Na3I2Br (space group P-3m1) was studied in ML-r2SCAN+rVV10 (remark: without LO-TO splitting), where its highest phonon wavenumber at q = 0 (without LO–TO splitting) equals 180 1/cm.